Approximate values: calculated results with some random noise added.

The table lists the approximate r²SCAN pair binding energy (N$_{\mathrm{O}}^{×}$ + V$_{\mathrm{Zn}}^{•}$ → (N$_{\mathrm{O}}$-V$_{\mathrm{Zn}}$)$^{•}$, isolated defects minus complex) for a N-for-O substitution next to a vacancy on the Zn sublattice in InGaZnO$_{4}$ (indium gallium zinc oxide) (P2/m, No. 10, chemically ordered alloy) (remark: the host may rearrange around N_O–v_Zn(+1); N_O–v_Zn can rearrange into a lower defect; the host may rearrange around v_Zn(+1); a lower state of v_Zn(+1) may be missing) as 3.14 eV.
For a system consisting of a N-for-O substitution next to a vacancy on the La sublattice in rhombohedral LaAlO$_{3}$ (R$\bar{3}$c, No. 167), the approximate r²SCAN lowest energy found at a separation of 4.74 Å relative to the nearest-neighbor pair (charge state -4) is -0.13 eV.
The value we adopt for the approximate r²SCAN energy barrier for migration along [0 0 1] of Cu diffusing interstitially in zircon-type ZrSiO$_{4}$ (q = +2, unpaired electrons: 1) is about 0.5 eV.
For reference, the approximate HSE06 pair binding energy (neutral pair from neutral constituents, isolated defects minus complex) for a P-for-Si substitution next to a H interstitial defect in 3C-SiC is about 1.23 eV.
The ΔE$_{v}$ (Pb$_{3}$O$_{4}$ relative to YOF) that approximate r2SCAN+rVV10 with HSE06 band edges assigns to a film of orthorhombic Pb$_{3}$O$_{4}$(100) on rhombohedral YOF(0001) is 0.82 eV.
Based on approximate r2SCAN+rVV10 with HSE06 band edges, the barrier height Φ$_{Bn}$ for P42/nmc Nb4O5(201) on P63/mmc WSe2(0001) (remark: this method failed a lab check: a barrier's change between two metals on one substrate) is estimated at about 0.22 eV.
The entry for Ti2AlC on GaSb(110) (remark: this method failed a lab check: a barrier's change between two contacts on one III–V crystal; this method failed a lab check: a barrier's change between two nitrides or other such compounds on Si or Ge) records the approximate r2SCAN with HSE06 band edges barrier height Φ$_{Bn}$ as about -0.20 eV.
The migration energy for two-dimensional diffusion in the (0 0 1) plane obtained with approximate HSE06 for Si migration by the interstitial mechanism in WS2 (P63/mmc, bulk 2H, charge +2) (remark: r2SCAN's barrier changed by -0.11 eV from the smaller supercell to the larger, so it may not be converged in the cell's size) is 2.05 eV.
With approximate r2SCAN (Ansatz, relaxing), the segregation energy normalized by the number of defects for a (10$\bar{1}$3) grain boundary in Ru with O substituted at the large-volume site is -0.25 eV.
Going by approximate HSE06, the (0/-) CTL above the VBM for a Ga-for-Al substitution next to a Ti-for-Al substitution in AlN (aluminum nitride) should be 5.29 eV.
Property: (-/2-) CTL above the VBM; system: a substitutional Ga dopant next to a substitutional Ga dopant in Ge (remark: Ga_Ge–Ga_Ge(-1) may not be converged); approximate HSE06 value: 0.28 eV.
Approximate HSE06 + SOC | AlAs0.125Sb0.875/Al0.875Ga0.125Sb on GaSb(001) | ΔE$_{v}$ (AlAs$_{0.125}$Sb$_{0.875}$ relative to Al$_{0.875}$Ga$_{0.125}$Sb) | about -0.37 eV
